Approximate values from a learned model for possibly hypothetical materials (not first-principles results)

| Compound | Theory | Remark | Formation energy E<sub>f</sub> [eV per atom] |
|---|---|---|---|
| a-(Ga<sub>2</sub>O<sub>3</sub>)<sub>0.54</sub>(La<sub>2</sub>O<sub>3</sub>)<sub>0.39</sub>(Al<sub>2</sub>O<sub>3</sub>)<sub>0.07</sub> | ML-r2SCAN | a learned potential made the glass | -2.88 |